Surrogate-model predictions

We ran surrogate r2SCAN+rVV10 on Pnma Ir2Si(001) on P63/mmc Ru(10-11) and found that its work of separation is 4.58 J/m². When L12 NbIr3(100)/trigonal lanthanum oxyselenide (01-11) is calculated with surrogate r2SCAN+rVV10 (remark: this method failed a lab check: work of separation), the work of separation is 2.17 J/m². When cubic NiMnSb(111)/β′-TaRu(101) is calculated with surrogate r2SCAN+rVV10, the work of separation is 3.62 J/m². We ran surrogate r2SCAN+rVV10 on Ruddlesden-Popper Ca3Ti2O7(100)/double perovskite tricalcium tungstate (010) and found that its work of separation is 1.07 J/m². When hexagonal YCu5(0001)/trigonal germanium dioxide (10-10) is calculated with surrogate r2SCAN+rVV10 (remark: this method failed a lab check: work of separation), the work of separation is 3.15 J/m². When fcc rhodium(111)/cubic gallium phosphide (111)B is calculated with surrogate r2SCAN+rVV10 (remark: this method failed a lab check: work of separation), the work of separation is 3.44 J/m². We ran surrogate r2SCAN+rVV10 on trigonal MgO2H2(0001)/cubic gallium antimonide (111)A and found that its work of separation is 0.28 J/m². We ran surrogate r2SCAN+rVV10 on cubic TiW(111) [bcc (111)]/cubic aluminum arsenide (110) (remark: this method failed a lab check: work of separation) and found that its work of separation is 3.23 J/m².